Values estimated by a neural network:

monoclinic C₁₀H₁₀Na₂Se₈S₂ (P2₁/c) | ML-r2SCAN+rVV10 | hole mass (along c): 1.7 m_e
YPd₃(111) [Pm3̄m] on a GaAs(111)A [F4̄3m] substrate, lattice match 3 | ML-r2SCAN+rVV10 | interface dipole: -0.3 eV
P42/mnm TaO2(100) on R-3m Sb2Te3(0001) | ML-r2SCAN+rVV10 | interface dipole: 0.1 eV
triclinic C₁₅H₁₂Cl₂N₂O₂ (P1̄) | ML-r2SCAN+SOC | valence spin splitting: 0.0 meV